Estimated by a model fitted to DFT

Crystal	Space group	Case	Theory	Remark	Result
monoclinic HfO2	-	complex of a Be_Hf substitution and a Ta_Hf substitution	ML-estimated HSE06	shallow levels aren't counted	transition level above valence band (-2/-3) 5.54 eV
Hf0.5Zr0.5O2 in hafnia's polar orthorhombic form, with Hf and Zr in alternate (001) planes	-	P_O-Ta_Hf pair	ML-HSE06	shallow levels aren't counted	ε(-2/-4) − E_V 5.29 eV
wurtzite GaN	-	Cl on the N sublattice paired with Sc at a site normally held by Ga at nearest-neighbour distance	estimated HSE06	shallow levels aren't counted	position of the +2/0 level above the VBM 3.01 eV
4H-SiC	-	nearest-neighbour configuration of a single Cl atom replacing C and the O-on-C substitution	ML-predicted HSE06	shallow levels aren't counted	transition level above valence band (+3/+2) 1.92 eV
anatase TiO2	I41/amd	La_Ti substitution beside Ge at a Ti site	ML-HSE06	shallow levels aren't counted	ε(+2/+1) referenced to the valence band edge 0.67 eV
monoclinic ZrO2	-	Hf_Zr substitutional defect adjacent to substitutional Cl on the O site	surrogate HSE06	shallow levels aren't counted	transition level above valence band (+1/0) 4.77 eV
wurtzite AlN	-	interstitial Ni beside O substituting for N	estimated HSE06	shallow levels aren't counted	+2/+1 charge-state transition energy above the VBM 1.58 eV
α-Al2O3	-	nearest-neighbour configuration of substitutional Ge on the Al site and Cd at a site normally held by Al	ML-estimated HSE06	shallow levels aren't counted	(0/-2) level measured from the valence band maximum 6.05 eV